Machine-learning estimates, not calculations

{"compound": "Zr₃GeO₈(001) with a TbHg(100) overlayer", "method": "estimated r2SCAN+rVV10", "remark": "this method failed a lab check: work of separation", "work of separation [J m⁻²]": 3.38}
{"compound": "AlAs(110) with a CuAu₃(111) overlayer", "method": "estimated r2SCAN+rVV10", "remark": "this method failed a lab check: work of separation", "work of separation [J m⁻²]": 1.47}